Approximate values from a learned model for possibly hypothetical materials (not simulated directly)

When N vacancy (V_N) diffusion in Ca2AuN in R3m, No. 160 (ion charge: 2, path: the easiest) is calculated with ML-r2SCAN on a learned potential's paths, the migration barrier is 1.62 eV.

We ran ML-r2SCAN on a learned potential's paths on N migration by the vacancy mechanism in Mg2ZnN2 in C2/m (charge: -3, path: the easiest) and found that its migration barrier is 1.54 eV.

When diffusion of interstitial La in La3GdO6 in R-3, No. 148 (ion charge: 3, path: the easiest) is calculated with ML-r2SCAN on a learned potential's paths, the migration barrier is 1.23 eV.

We ran ML-r2SCAN on a learned potential's paths on O migration by the interstitial mechanism in K2Hf2O5 in Pnna (charge: 2, path: the easiest) and found that its migration barrier is 1.00 eV.

When diffusion of interstitial S in SnAsS3 in R3m, No. 160 (path: the easiest) is calculated with ML-r2SCAN+rVV10 on a learned potential's paths, the migration barrier is 0.56 eV.

When Mg vacancy (V_Mg) diffusion in ordered Mg0.5Hg0.5Te in Pmc21, No. 26 (ion charge: 2, path: the easiest) is calculated with ML-HSE06 on a learned potential's paths, the migration barrier is 0.80 eV.

We ran ML-r2SCAN on a learned potential's paths on diffusion of interstitial O in Ni3GeO in Pm-3m, No. 221 (ion charge: -2, path: the easiest) and found that its migration barrier is 0.76 eV.

When diffusion of interstitial Mg in Mg3MnAu4 in P4/mmm, No. 123 (path: the easiest) is calculated with ML-r2SCAN on a learned potential's paths, the migration barrier is 0.35 eV.

We ran ML-r2SCAN on a learned potential's paths on O vacancy (V_O) diffusion in NaReSiO6 in P-1, No. 2 (ion charge: -2, path: the easiest) and found that its migration barrier is 0.84 eV.

When Te migration by the interstitial mechanism in CaCu2Te2 in R-3m (path: the easiest) is calculated with ML-HSE06 on a learned potential's paths, the migration barrier is 0.30 eV.

When Zn vacancy (V_Zn) diffusion in ZnIn2SnAs4 in I-42m, No. 121 (ion charge: 2, path: the easiest) is calculated with ML-HSE06 on a learned potential's paths, the migration barrier is 2.12 eV.

We ran ML-HSE06 on a learned potential's paths on Zn vacancy (V_Zn) diffusion in Ba2CaZn3F12 in R-3m, No. 166 (ion charge: 1, path: the easiest) and found that its migration barrier is 1.10 eV.

When Ca vacancy (V_Ca) diffusion in CaZnTeS in R3m, No. 160 (ion charge: 2, path: the easiest) is calculated with ML-r2SCAN+rVV10 on a learned potential's paths, the migration barrier is 0.63 eV.

We ran ML-r2SCAN on a learned potential's paths on Rh vacancy (V_Rh) diffusion in Rh (path: the easiest) and found that its migration barrier is 1.90 eV.

We ran ML-r2SCAN+rVV10 on a learned potential's paths on Ra migration by the interstitial mechanism in Ra2Sr2Si2O in I4/mmm (charge: 2, path: the easiest) and found that its migration barrier is 0.43 eV.

We ran ML-r2SCAN on a learned potential's paths on diffusion of interstitial Y in YN in F-43m, No. 216 (ion charge: 3, path: the easiest) and found that its migration barrier is 1.52 eV.

We ran ML-r2SCAN on a learned potential's paths on diffusion of interstitial Pd in P3Pd in Fm-3m, No. 225 (path: the easiest) and found that its migration barrier is 0.60 eV.

When diffusion of interstitial Ir in MnIrSb6 in C2/m, No. 12 (path: the easiest) is calculated with ML-r2SCAN on a learned potential's paths, the migration barrier is 1.49 eV.

When Mg vacancy (V_Mg) diffusion in MgGeN2 in I-42d, No. 122 (ion charge: 2, path: the easiest) is calculated with ML-HSE06 on a learned potential's paths, the migration barrier is 1.14 eV.

When Sn vacancy (V_Sn) diffusion in Ca6Sn4SeS12 in I41/amd, No. 141 (ion charge: 2, path: the easiest) is calculated with ML-r2SCAN+rVV10 on a learned potential's paths, the migration barrier is 1.15 eV.

When diffusion of interstitial Si in S7NiSi16 in Fm-3m, No. 225 (path: the easiest) is calculated with ML-r2SCAN on a learned potential's paths, the migration barrier is 0.89 eV.

We ran ML-r2SCAN on a learned potential's paths on Lu vacancy (V_Lu) diffusion in Lu6WO12 in R-3, No. 148 (ion charge: 3, path: the easiest) and found that its migration barrier is 2.60 eV.

We ran ML-HSE06 on a learned potential's paths on Ba vacancy (V_Ba) diffusion in Ba2HfO4 in Pbam, No. 55 (ion charge: 2, path: the easiest) and found that its migration barrier is 0.49 eV.